Surrogate-model predictions for real and hypothetical materials

compound & theory & remark & result \\
\hline
amorphous As28Ge18Se54 & ML-HSE06 hybrid DFT & a learned potential made the glass & predicted bandgap without tail states 2.13 eV \\
Si$_{0.57}$Mg$_{0.33}$Ta$_{0.1}$O$_{1.72}$ glass & ML-HSE06 hybrid DFT & a learned potential made the glass & predicted band gap including tail states 5.31 eV \\